Machine-learning estimates, not calculations

ML-predicted r²SCAN+rVV10 gives rhombohedral NaYS₂ (10-14) on top of cubic ZnGa₂O₄ (110) a work per unit area to separate the interface into two free surfaces of 1.17 J/m^2. ML-predicted r²SCAN+rVV10 predicts that Cmce Ga(001) on Pnma NiSi(111) has a work per unit area to separate the interface into two free surfaces of 2.54 J/m^2. ML-predicted r²SCAN+rVV10 gives cubic Mo₃Si (111) on top of trigonal HfTe₂ (0001) a work per unit area to separate the interface into two free surfaces of 1.66 J/m^2. ML-predicted r²SCAN+rVV10 gives trigonal Ti₆O (0001) on top of monoclinic HfS₃ (001) (remark: this method failed a lab check: work of separation) a work per unit area to separate the interface into two free surfaces of 4.13 J/m^2. ML-predicted r²SCAN+rVV10 gives B2 TiRe (100) on top of tetragonal Cu₂ZnSiTe₄ (001) (remark: this method failed a lab check: work of separation) a work per unit area to separate the interface into two free surfaces of 2.34 J/m^2. ML-predicted r²SCAN+rVV10 predicts that tetragonal Nb₃Si₂ (100) on top of hexagonal Nb₃Se₄ (10-10) has a work per unit area to separate the interface into two free surfaces of 2.59 J/m^2. ML-predicted r²SCAN+rVV10 gives Ni (111) on top of V-terminated V₃Si (111) (remark: this method has passed no lab check, and failed one on pairs that react) a reversible work per unit area to separate the interface into two free surfaces of 4.45 J/m^2. ML-predicted r²SCAN+rVV10 predicts that fcc Pt (100) on top of tetragonal Ni₃P (110) has a work per unit area to separate the interface into two free surfaces of 3.55 J/m^2. ML-predicted r²SCAN+rVV10 gives γ′-Cu₃Al (100) on top of c-BN (111)B (remark: this method failed a lab check: work of separation) a work per unit area to separate the interface into two free surfaces of 2.02 J/m^2. ML-predicted r²SCAN+rVV10 predicts that pyrochlore Bi₂Ru₂O₇ (111) on top of orthorhombic SrV₂O₆ (100) (remark: this method failed a lab check: work of separation) has a work per unit area to separate the interface into two free surfaces of 0.8 J/m^2. ML-predicted r²SCAN+rVV10 predicts that P-3m1 Ta2C(10-10) on Fm-3m TiN(100) has a work per unit area to separate the interface into two free surfaces of 3.36 J/m^2. ML-predicted r²SCAN+rVV10 gives cubic YP (100) on top of orthorhombic SrRuO₃ (010) a work per unit area to separate the interface into two free surfaces of 3.3 J/m^2. ML-predicted r²SCAN+rVV10 predicts that I41/amd Sn(101) on Cmce KO(110) (remark: this method failed a lab check: work of separation) has a work per unit area to separate the interface into two free surfaces of 0.62 J/m^2. ML-predicted r²SCAN+rVV10 predicts that C15 HfMo₂ (111) on top of trigonal Ti₃O (0001) has a work per unit area to separate the interface into two free surfaces of 5.83 J/m^2. ML-predicted r²SCAN+rVV10 predicts that Pm-3m YAg(100) on Cmcm Y3Ge4(001) has a work per unit area to separate the interface into two free surfaces of 2.58 J/m^2. ML-predicted r²SCAN+rVV10 gives tetragonal BaHfN₂ (001) on top of cubic C (110) a work per unit area to separate the interface into two free surfaces of 1.06 J/m^2.